Estimated by a model fitted to DFT

{"formula": "monoclinic hafnium oxide", "case": "Cu–W defect pair (Cu_i–W_Hf)", "xc": "ML-HSE06", "remark": "shallow levels aren't counted", "(3+/2+) charge transition level above the VBM [eV]": 2.59}